formula  symmetry  method  remark  result
film of ZrNi on InAs (110)  -  ML-r2SCAN with HSE06 band edges  this method failed a lab check  φ_Bp 0.71 eV
Na₂LiYF₆  No. 14  ML-r²SCAN  -  crystallographic density D_x 3.40 g/cm³